Values estimated by a neural network for materials that may not exist:

With ML-HSE06+SOC, we obtain for Hg0.0625Mg0.9375S/In0.5Al0.5P on InAs0.0625P0.9375(001) (remark: this method failed a lab check) a conduction-band edge of In0.5Al0.5P above that of Hg0.0625Mg0.9375S of -0.19 eV.
With ML-HSE06+SOC, we obtain for the Zn0.5625Mg0.4375S0.8125Se0.1875–ZnS0.6875Se0.3125 heterointerface, coherently strained to (110)-oriented Zn0.5625Cd0.4375Se (remark: this method failed a lab check) a conduction-band edge of ZnS0.6875Se0.3125 above that of Zn0.5625Mg0.4375S0.8125Se0.1875 of -0.29 eV.
Calculations on the Ge–Si0.8125Ge0.1875 heterointerface, coherently strained to (001)-oriented Si with ML-HSE06+SOC (remark: this method failed a lab check) yield a conduction-band edge of Si0.8125Ge0.1875 above that of Ge of -0.34 eV.
Calculations on the GaAs0.6875P0.3125–In0.0625Al0.3125Ga0.625As heterointerface, coherently strained to (110)-oriented GaAs with ML-HSE06+SOC (remark: this method failed a lab check) yield a conduction-band edge of In0.0625Al0.3125Ga0.625As above that of GaAs0.6875P0.3125 of 0.11 eV.